A fitted model's guesses for materials that may not exist.

ML-HSE predicts that orthorhombic TeS3 (space group Pnma) has an estimated lowest direct bandgap of 1.86 eV.

ML-r2SCAN+rVV10 predicts that monoclinic Pb(SeO4)2 (space group C2/c) has an E-modulus of 35.8 GPa.

ML-r2SCAN+rVV10 shifted to the HSE06 gap gives CuB2AsC8N9 (space group P-3m1) a n at 589 nm of 1.73.

ML-r2SCAN+U predicts that trigonal LiMnTlF6 (space group P321) has a theoretical minimum κL of 0.822 W m-1 K-1.

ML-r²SCAN predicts that K2Be3S4 (space group P2/c) has a vibrational Helmholtz free energy at 100 K of 52.1 meV/atom.

ML-r²SCAN predicts that tetragonal Zr6Zn4Sn5 (space group P4mm) has a specific isochoric heat capacity cv at T = 298 K of 0.255 kJ/(kg K).

ML-r2SCAN shifted to the HSE06 gap predicts that triclinic Ag2PbF4 (space group P-1) has a long-wavelength refractive index of 1.86.

ML-r2SCAN shifted to the HSE06 gap predicts that cubic RaPdTeO6 (space group F-43m) has a photon energy at which the direct absorption coefficient reaches 10 μm⁻¹ of 3.62 eV.